Estimates for ideal, clean interfaces

Task: estimate the estimated r2SCAN+rVV10 result for ScB2(11-20) with an Al(111) overlayer.
Answer: work of separation 3.05 J/m²

Task: estimate the estimated r2SCAN+rVV10 result for ThRh3(111) with a Co2FeAl(110) overlayer.
Answer: work of separation 3.86 J/m²

Q: What does estimated r2SCAN+rVV10 give for Li(100) with a V3Si(100) overlayer?
A: The work of separation is 2.04 J/m².

Task: estimate the estimated r2SCAN+rVV10 result for Tl(0001) on TiSi-ended Ti5Si3(0001) (Mn5Si3 structure) (remark: this method has passed no lab check, and failed one on pairs that react).
Answer: work of separation 1.42 J/m²